Machine-learning estimates, not calculations

Task: estimate the estimated r2SCAN result for interstitial Hf atoms with charge +1 in SiC (F-43m) (3C).
Answer: migration energy 1.81 eV

Q: What does ML-estimated HSE06 give for the As_Hf-Be_i complex in HfO2 (Pca21) (remark: shallow levels aren't counted)?
A: The -1/-3 transition level relative to the CBM (downward) is 1.14 eV.